Machine-learning estimates, not calculations

Within ML-predicted r2SCAN+rVV10, CuZn(110) on HfGeO4(001) (scheelite type) (remark: this method failed a lab check: a work of adhesion's change between two substrates) is found to have a work of separation (WoS) of 0.64 J/m².
Fm-3m K2SnCl6(111) on R-3m RbNdO2(0001) was studied in ML-predicted r2SCAN+rVV10, where its work of interfacial separation equals 0.63 J/m².